# Values estimated by a neural network (not simulated directly)

* C₂₄H₂₆N₄Ni₂O₁₆ [No. 2]: ML-r2SCAN+rVV10 electron band mass 7.6 m_0
* Sc2GeCl2 [P-3m1]: ML-r2SCAN+rVV10 electron band mass 0.41 m_0
* NiTc₃CoMgO₁₀ [No. 9]: ML-r2SCAN+U electron band mass 7.5 m_0
* Si6F12O2 [P-1]: ML-r2SCAN+rVV10 electron band mass 1.82 m_0
* Ga₅Y₃S₁₂ [No. 230]: ML-r2SCAN meta-GGA electron band mass 0.48 m_0
* Mg₇Ba₂H₁₈ [No. 2]: ML-r2SCAN meta-GGA electron band mass 0.80 m_0
* CeKS₂ [No. 166]: ML-r2SCAN+rVV10 electron band mass 3.8 m_0
* MgAgPO₄ [No. 63]: ML-r2SCAN meta-GGA electron band mass 0.45 m_0
* P₆H₁₀N₈S₂ [No. 15]: ML-r2SCAN+rVV10 electron band mass 1.46 m_0
* ZrScCoO₅ [No. 164]: ML-r2SCAN meta-GGA electron band mass 2.01 m_0
* Ca2Ge4Sb4Te2S11 [R-3c]: ML-r2SCAN+rVV10 electron band mass 0.38 m_0
* C12H6TiN2O4 [C2/c]: ML-r2SCAN+rVV10 electron band mass 6.2 m_0
* MgGaAlS4 [I-4]: ML-r2SCAN meta-GGA electron band mass 0.41 m_0
* ZrTl₂Br₈ [No. 12]: ML-r2SCAN+rVV10 electron band mass 1.38 m_0
* Na3CeLa2Se6 [C2/m]: ML-r2SCAN+rVV10 electron band mass 3.8 m_0
* AlNi₄Hg₂LiO₈ [No. 10]: ML-r2SCAN+U electron band mass 0.49 m_0
* ZnOHBr [No. 2]: ML-r2SCAN+rVV10 electron band mass 0.35 m_0
* NpNa₃O₄ [No. 65]: ML-r2SCAN meta-GGA electron band mass 15.7 m_0
* LiBC₂O₆ [No. 5]: ML-r2SCAN meta-GGA electron band mass 2.35 m_0
* Y3CuO5 [R-3]: ML-r2SCAN meta-GGA electron band mass 0.94 m_0
* SrHfSiO5 [C2/c]: ML-r2SCAN+rVV10 electron band mass 0.81 m_0
* SnBa₃Cl₈ [No. 39]: ML-r2SCAN+rVV10 electron band mass 1.23 m_0
* B6H9ClN2Bi2 [C2/c]: ML-r2SCAN+rVV10 electron band mass 0.78 m_0
* Mo₄WPd₅Sr₁₀O₃₀ [No. 2]: ML-r2SCAN+U electron band mass 1.28 m_0
* Ge₂Sb₂Te₄S [No. 164]: ML-r2SCAN+rVV10 electron band mass 0.167 m_0
* skutterudite Ru₄CeAs₁₂: ML-r2SCAN meta-GGA electron band mass 5.1 m_0
* W₂Ta₂Hf₃Ba₅O₂₃ [No. 160]: ML-r2SCAN+rVV10 electron band mass 1.85 m_0
* Sc₃LuO₆ [No. 1]: ML-r2SCAN, without spin-orbit coupling, over all directions electron band mass 2.04 m_0
* BaLaCl5 [C2/c]: ML-r2SCAN+rVV10 electron band mass 23.1 m_0
* CoBi₃O₇ [No. 40]: ML-r2SCAN+U electron band mass 1.42 m_0
* ZnSrSe₂ [No. 122]: ML-HSE06 with spin-orbit coupling where it matters, over all directions electron band mass 0.233 m_0
* GeTeO₄ [No. 12]: ML-r2SCAN+rVV10 electron band mass 0.73 m_0